Estimated by a model fitted to DFT

crystal, functional, remark, work of separation [J/m²]
hexagonal La(0001) on top of hexagonal ZrB2(10-11), ML-r2SCAN+rVV10, -, 2.81
hexagonal ScB2(11-20) on top of cubic YN(100), ML-r2SCAN+rVV10, this method failed a lab check: work of separation, 1.95
P-6m2 WN(0001) on I4/mcm Ta2Si(112), ML-r2SCAN+rVV10, -, 5.96
cubic LaPd3(110) on top of cubic InP(110), ML-r2SCAN+rVV10, this method failed a lab check: work of separation, 2.37